Estimated by a model fitted to DFT

crystal; symmetry; case; functional; association energy (isolated defects minus complex) for Cu_{Hf} (q = -2) + In_{Hf} (q = -1) -> (Cu_{Hf}-In_{Hf}) (q = -3) [eV]
monoclinic HfO2; P21/c; Cu on Hf's site next to In on Hf's site; ML-DFT-HSE06; -0.15